The tabulated ML-estimated thermal conductivity of MoFe₄P₁₂ is 32.4 W/(m K).
At room temperature the ML-estimated direct gap of BiTePIBr5 is approximately 2.1 eV.